# A fitted model's guesses for real and hypothetical materials (not calculations)

ML-HSE06 with spin–orbit coupling predicts that GaP/In0.6875Al0.1875Ga0.125P on GaAs(001) (remark: this method failed a lab check) has a band offset CBM(second layer) − CBM(first layer) of 0.13 eV.